Machine-learning estimates, not calculations

At the estimated DFT-HSE06 level, interstitial H next to interstitial Li in ceria (CeO2) [Fm-3m] (remark: shallow levels aren't counted) shows an E(2+/+) - E_VBM of 3.26 eV. According to ML-DFT-HSE06, a Te atom occupying a N lattice site next to a N vacancy defect (TeN–VN) in wurtzite AlN (remark: shallow levels aren't counted) has an E(0/-) - E_VBM of 4.89 eV. At the surrogate DFT-HSE06 level, Ca on Ga's site next to P on O's site in β-Ga2O3 [C2/m] (remark: shallow levels aren't counted) shows an E(-/2-) - E_VBM of 3.26 eV. At the ML-estimated DFT-HSE06 level, substitutional P next to a Co interstitial (P(Si)–Co(i)) in Si-I (remark: shallow levels aren't counted) shows an E(2+/+) - E_VBM of 0.6 eV. At the ML-DFT-HSE06 level, a Sc atom occupying a Si lattice site next to a Cr interstitial (Sc(Si)–Cr(i)) in 4H-SiC (remark: shallow levels aren't counted) shows an E(0/-) - E_VBM of 2.93 eV. According to estimated DFT-HSE06, Br on Te's site next to Br on Te's site in zinc-blende CdTe [F-43m] (remark: shallow levels aren't counted) has an E(2+/0) - E_VBM of 1.46 eV. According to ML-predicted DFT-HSE06, Nb on Hf's site next to interstitial Be in monoclinic HfO2 [P21/c] (remark: shallow levels aren't counted) has an E(2+/+) - E_VBM of 3.62 eV. At the ML-predicted DFT-HSE06 level, a F atom occupying a S lattice site next to a S vacancy defect (FS–VS) in zincblende ZnS (remark: shallow levels aren't counted) shows an E(+/-) - E_VBM of 2.6 eV. At the ML-estimated DFT-HSE06 level, Se on O's site next to Sr on Zn's site in InGaZnO4 [P2/m] (an ordered alloy) (remark: shallow levels aren't counted) shows an E(+/0) - E_VBM of 1.08 eV. At the ML-DFT-HSE06 level, an In atom occupying a Ga lattice site next to a Re atom occupying a Ga lattice site (InGa–ReGa) in wurtzite GaN (remark: shallow levels aren't counted) shows an E(3+/2+) - E_VBM of 0.63 eV. At the ML-DFT-HSE06 level, an O vacancy defect next to a K interstitial (Vac(O)–K(i)) in m-ZrO2 (remark: shallow levels aren't counted) shows an E(2+/+) - E_VBM of 3.57 eV. At the ML-estimated DFT-HSE06 level, a Si atom occupying a Ge lattice site next to a Cu interstitial (Si(Ge)–Cu(i)) in rutile GeO2 [P42/mnm] (remark: shallow levels aren't counted) shows an E(3+/2+) - E_VBM of 0.14 eV. According to ML-predicted DFT-HSE06, C on Ga's site next to Zn on Ga's site in zinc-blende GaP [F-43m] (remark: shallow levels aren't counted) has an E(0/-) - E_VBM of 1.95 eV. At the surrogate DFT-HSE06 level, an Ag atom occupying a Sn lattice site next to a Li atom occupying a Sn lattice site (AgSn–LiSn) in α-SnO [P4/nmm] (remark: shallow levels aren't counted) shows an E(-/2-) - E_VBM of 0.48 eV. At the ML-predicted DFT-HSE06 level, a K atom occupying a Hf lattice site next to a Ti atom occupying a Hf lattice site (KHf–TiHf) in HfZrO4 [Pc] (ordered arrangement of the alloy atoms) (remark: shallow levels aren't counted) shows an E(3-/4-) - E_VBM of 4.46 eV. At the ML-estimated DFT-HSE06 level, an Al atom occupying a Si lattice site next to a N interstitial (Al(Si)–N(i)) in α-quartz SiO2 (remark: shallow levels aren't counted) shows an E(+/0) - E_VBM of 1.82 eV. At the surrogate DFT-HSE06 level, a S atom occupying an O lattice site next to an Y atom occupying an In lattice site (SO–YIn) in cubic In2O3 (remark: shallow levels aren't counted) shows an E(4+/2+) - E_VBM of 0.87 eV. At the ML-DFT-HSE06 level, a Sb atom occupying an Al lattice site next to an Y atom occupying an Al lattice site (SbAl–YAl) in θ-Al2O3 [C2/m] (remark: shallow levels aren't counted) shows an E(2+/0) - E_VBM of 3.75 eV. At the surrogate DFT-HSE06 level, a Ca atom occupying a Mg lattice site next to a La atom occupying a Mg lattice site (CaMg–LaMg) in rocksalt MgO (remark: shallow levels aren't counted) shows an E(+/0) - E_VBM of 6.45 eV. At the ML-DFT-HSE06 level, a Cu atom occupying a La lattice site next to a F interstitial (Cu(La)–F(i)) in rhombohedral LaAlO3 [R-3c] (remark: shallow levels aren't counted) shows an E(2-/3-) - E_VBM of 2.15 eV. According to surrogate DFT-HSE06, Ga on Hf's site next to a vacancy of Hf in HfSiO4 [I41/amd] (remark: shallow levels aren't counted) has an E(0/-) - E_VBM of 1.32 eV. According to ML-estimated DFT-HSE06, a Hf atom occupying a Si lattice site next to a Se atom occupying a N lattice site (HfSi–SeN) in beta-Si3N4 (remark: shallow levels aren't counted) has an E(0/-) - E_VBM of 4.29 eV. At the surrogate DFT-HSE06 level, a Nb atom occupying a La lattice site next to a Sb atom occupying a La lattice site (NbLa–SbLa) in A-La2O3 (remark: shallow levels aren't counted) shows an E(3-/4-) - E_VBM of 5.13 eV. According to ML-DFT-HSE06, a Mg atom occupying a B lattice site next to a B vacancy defect (MgB–VB) in hexagonal BN (remark: shallow levels aren't counted) has an E(+/0) - E_VBM of 1.07 eV.